Machine-learning estimates, not calculations

Q: What does surrogate HSE06 give for In on Si's site next to S on C's site in 4H-SiC (space group P63mc) (remark: shallow levels aren't counted)?
A: The transition level below conduction band (0/-1) is 0.03 eV.

Q: What does ML-predicted HSE06 give for C on O's site next to Hf on Ti's site in rutile TiO2 (space group P42/mnm) (remark: shallow levels aren't counted)?
A: The transition level above valence band (+4/-2) is 2.62 eV.

Task: estimate the ML-estimated HSE06 result for Cd on Sc's site next to Cu on Sc's site in cubic Sc2O3 (space group Ia-3).
Answer: binding energy (positive if they attract) (Cd_Sc(-1) + Cu_Sc(-2) → Cd_Sc–Cu_Sc(-3)) -0.29 eV

Q: What does ML-HSE06 give for S_Ge-P_Ge in Ge?
A: The binding energy (positive if they attract) (P_Ge(+1) + S_Ge(0) + 2 e⁻ → P_Ge–S_Ge(-1)) is 0.94 eV.

Q: What does estimated r²SCAN give for tantalum diffusing interstitially in zircon-type ZrSiO₄ (space group #141) (q = +2)?
A: The migration barrier is 1.33 eV.

Q: What does surrogate HSE06 give for hafnium diffusing interstitially in GaP (q = 0)?
A: The migration barrier is 1.57 eV.

Task: estimate the surrogate r²SCAN result for Cd migration by the vacancy mechanism in Si (space group Fd-3m) (diamond-cubic, on Si's site, paired with a vacancy of Si, charge +2).
Answer: migration barrier 1.72 eV

Task: estimate the ML-r²SCAN result for vacancy-mediated zirconium diffusion on the calcium sublattice in fluorite-type CaF₂ (space group #225) (q = 0).
Answer: migration barrier 2.86 eV